formula & symmetry & functional & remark & result \\
\hline
glassy (Lu$_{0.81}$Al$_{0.19}$)$_{2}$O$_{3}$ & - & ML-r²SCAN & a learned potential made the glass & ε(0) 14.1 \\
Mg$_{5}$PaN$_{5}$ & C2/m & ML-evGW0 & - & estimated bandgap 2.24 eV \\